# Machine-learning estimates for known or invented materials (not first-principles results)

Crystal	Space group	System	Theory	Remark	Result
Zr6Cu7Al16	Fm-3m	Cu–Al antisite pair, charge: 0	ML-r²SCAN	-	defect formation energy E_form of a closely spaced antisite pair 0.81 eV
SrMgCl4	Cmc21	-	ML-r²SCAN	-	high-frequency dielectric constant ε∞ 2.87
BaMgNi(PO4)2	P-1	-	ML-r2SCAN+U	-	hole effective mass mp* 12.2 m0
Y3GaS6	Cmc21	C atom occupying a S lattice site (C_S), growth conditions giving the lowest defect formation energy	ML-r2SCAN with HSE06 band edges	further charges may be stable	formation energy ΔEf with the Fermi level at the center of the bandgap 3.95 eV
BaY2PdO5	P4/mbm	Zr atom occupying an Y lattice site (Zr_Y)	an ML model of the study of a defect (r2SCAN+rVV10, against HSE06's band edges, with one trapped carrier's self-interaction removed)	further charges may be stable	formation energy of the defect with the Fermi level at mid-gap, under growth conditions that favour it 1.47 eV
Sc4Ti3Ga	P4/mmm	-	ML-PBEsol	-	estimated Eg 0.00 eV
cubic Ag2O(110) deposited on tetragonal Si3Ge(112) [diamond structure (110)]	-	-	ML-r2SCAN+rVV10	this method failed a lab check	W_sep 3.01 J/m^2
MnCl2·H2O(021) surface	Pnma	-	ML-r²SCAN	-	E_vac − E_VBM 6.38 eV
LuHg2Ga4(101) surface	I4/mmm	-	ML-r²SCAN	-	adsorption energy E_ads of Cl at the r2SCAN level -1.61 eV
MgGa2SiN4	I-42m	Li atom occupying a Mg lattice site (Li_Mg)	ML-HSE06	further charges may be stable	(0/−1) charge transition level above the VBM 0.80 eV
CoMgAl6	C2/m	-	ML-r²SCAN	-	bare plasma frequency ωpl 4.74 eV
PdZrTeO6	P312	-	ML-r²SCAN	-	estimated Eg 1.71 eV
La0.6Mg0.37Hf0.03O1.33 glass	-	-	ML-r2SCAN with HSE06's shift	a learned potential made the glass; this method failed a lab check	estimated Tauc bandgap Eg 4.96 eV
Ba3Sr7MgSiGe5	Pmma	-	ML-r²SCAN	-	bare plasma frequency ωpl 1.04 eV
Zr5Si3/c-BN(110) Schottky junction	-	-	ML-r2SCAN with HSE06 band edges	this method failed a lab check	Schottky barrier Φn 2.92 eV
C5H9ClAs6O2	P21	-	ML-r2SCAN+rVV10	-	electron effective mass 2.30 m0